Estimates, from a fitted model

# ML-estimated mean atomic volume [Å³]; ML-estimated thermal conductivity [W/(m K)]; ML-estimated volume modulus [GPa]; ML-estimated formation enthalpy [eV/atom]; ML-estimated indentation hardness [GPa]
NiPW₄ 13.91 12.8 324 -0.16 15.4
OC₅N₈H₆ 9.54 2.55 14.6 0.05 1.62
Al₁.₉₆Bi₀.₀₄W 15.38 11.2 164 -0.12 7.6
Fe₂P₄Ti₆NO₁₄ 12.22 2.52 129 -2.57 8.5
CdNa₄As₂ 27.7 1.63 24.6 -0.48 1.71
Li3ScSe3 19.78 2.17 41.1 -1.62 2.11
Li2Co12Sb7 14.94 7.9 127 -0.19 6.5
Al₃Rb₅As₄ 31.0 1.63 23.1 -0.62 1.79
Be₃Co₃Li₄O₁₂Cl 10.34 3.14 82 -2.00 5.1
Hf2GaN 15.21 25.1 194 -1.20 4.62
TcLaSrBrO₄ 16.46 2.37 80 -2.73 4.84
Ga₃CuSe₂As₂ 22.1 5.0 70 -0.49 4.26
CaMo2BiClO7 16.02 1.64 45.7 -2.12 3.68
Fe₃Mg₂DyO₉ 10.30 4.45 180 -2.41 11.1
Ca5AsC4S4N5 18.31 2.05 40.3 -0.95 2.86
IrLi₃N₆O₁₂ 11.36 1.91 27.2 -0.68 1.71
Sr2NiClO2 17.50 2.38 72 -2.47 4.25
Hg₃Ce₂Sb₄S₁₂ 24.5 0.54 36.1 -0.76 1.10
Rh₂Cu₃Cs₂Se₇ 25.1 0.80 33.9 -0.61 1.82
SeN 19.50 3.32 12.8 0.61 0.96
LuCd₃.₇₅Co₀.₂₅B₃O₁₀ 11.68 2.39 133 -2.27 5.9
CuV₄Gd₂SrO₁₅ 13.89 2.12 92 -2.76 5.8
K4Ti4CoF20 14.81 1.33 34.7 -3.39 2.53
Sb₂Cr₆O₂₁ (space group P1̄, triclinic) 14.64 3.20 24.5 -1.60 3.85
Tl₃CsRb 40.2 0.55 15.8 -0.23 0.76
Ba2YGaO6 (space group P21/c) 15.17 2.71 124 -2.96 7.2
Na₀.₉K₀.₁SrAlF₆ 13.56 2.26 55 -3.86 2.54
Hf₂K₅F₁₃ 15.80 1.41 31.0 -3.64 1.36
Nb₄P₃ 15.95 14.6 179 -0.91 10.5
Cd₃P₄H₈S₂N₆O₁₀ (space group P2₁/c, monoclinic) 11.42 1.10 34.8 -1.15 1.65
SrPF₄ 14.99 1.57 38.5 -3.44 1.97
TaNdBa₂O₆ 15.78 1.98 139 -3.42 6.4